Rough figures, taken from calculations and perturbed at random

Crystal; Space group; Case; Theory; Remark; Result
baddeleyite-type HfO2; -; Si at a site normally held by Hf in the first coordination shell of F occupying one O site; approximate HSE06; some electrons of Si_Hf(-2) may be the host's own; binding energy evaluated at the conduction band's bottom 0.6 eV
4H-SiC; -; Mg on the Si sublattice as a nearest neighbour of Sc occupying one Si site; approximate HSE06; -; charge-conserving binding energy for Mg_Si(-1) + Sc_Si(-1) → Mg_Si–Sc_Si(-2) -0.37 eV
wurtzite AlN; P63mc; nearest-neighbour configuration of one B atom in place of a host Al atom and a single H interstitial; approximate HSE06; -; ε(+1/-1) referenced to the valence band edge 4.39 eV
crystalline InGaZnO4, with Ga and Zn ordered in rows; -; Mg substituting for Zn next to the Si_Ga substitutional defect; approximate HSE06; -; E_B (neutral) 0.11 eV
cubic diamond (C); -; nearest-neighbor pair of a carbon interstitial and substitutional arsenic on the carbon sublattice; approximate HSE06; -; (0/-1) level measured from the valence band maximum 4.56 eV
monoclinic ZrO2; -; nearest-neighbor pair of a Si atom occupying a Zr site and substitutional Ge on the Zr sublattice; approximate HSE06; -; binding energy of the 0 complex 0.58 eV
wurtzite GaN; -; complex of Ca substituting for Ga and Zn occupying one Ga site at nearest-neighbour separation; approximate HSE06; -; -1/-2 level below the conduction band minimum 1.65 eV
α-quartz SiO2; -; complex of Hf at a Si site and substitutional Mg on the Si sublattice; approximate HSE06; the host may rearrange around Hf_Si–Mg_Si(0); thermodynamic charge transition level (0/-1) from the valence band 3.76 eV
zinc-blende GaAs; F-43m; Ga monovacancy adjacent to Sn substituting for Ga; approximate HSE06; "Sn_Ga–v_Ga can rearrange into a lower defect; v_Ga can rearrange into a lower defect"; binding energy (positive if they attract) (Sn_Ga(+1) + v_Ga(-2) → Sn_Ga–v_Ga(-1)) 0.44 eV
Al2O3; C2/m; Li in interstitial configuration, q = +1, θ-phase; approximate r2SCAN; -; diffusion barrier (along [0 1 0]) 0.34 eV
ZnSe; F-43m; C migration by the interstitial mechanism, zinc-blende, charge 0, unpaired electrons: 2; approximate r2SCAN; "If the spin changes on the way, to 0 unpaired electrons, the barrier in r2SCAN could be as low as 0.99 eV; If the spin changes on the way, to 0 unpaired electrons, the barrier in HSE06 could be as low as 0.88 eV; In r2SCAN, in the smaller cell, this record's own spin lies at only 0.86 eV at the highest saddle of the path with 0 unpaired electrons"; migration barrier (in all three dimensions) 1.42 eV
bixbyite Sc2O3; -; Na_int^+1; approximate r2SCAN; -; energy barrier for diffusion (excluding formation) (in all three dimensions) 2.06 eV
wurtzite ZnO; -; Ag substituting for Zn in the first coordination shell of substitutional Li on the Zn site; approximate HSE06; -; distance of the -1/-2 level below the conduction band 0.62 eV
zinc-blende ZnS; F-43m; Cl_S substitutional defect immediately neighbouring the Ag_Zn substitutional defect; approximate HSE06; -; binding energy (Fermi level at the conduction band's bottom) 0.74 eV
bixbyite Y2O3; -; complex of Al in place of one Y atom and a missing Y atom; approximate HSE06; the host may rearrange around Al_Y–v_Y(0); charge-neutral pair binding energy 1.05 eV
β-Ga2O3; -; Zr on Ga's site next to a vacancy of O; approximate HSE06; Zr_Ga–v_O(+3) has rearranged away from the named sites; binding energy for Zr_Ga(+1) + v_O(+2) → Zr_Ga–v_O(+3) -0.88 eV